Learned estimates of DFT results for materials that may not exist (not simulated directly):

Formula; Space group; Functional; Shear modulus μ [GPa]
In2BIr2S7; No. 227; ML-DFT-r2SCAN; 44.6
Ir3ZnAg4O12; No. 164; ML-DFT-r2SCAN; 41.5
BiHg2La; No. 225; ML-DFT-r2SCAN; 14.0
Cu3Ga12Mg4La2; No. 44; ML-DFT-r2SCAN; 39.7